Properties predicted by machine learning for possibly hypothetical materials:

ML-DFT-r2SCAN predicts that Mn2SrTeO6 (space group R-3) has a mean linear thermal expansion at 300 K of 7.9 ppm/K.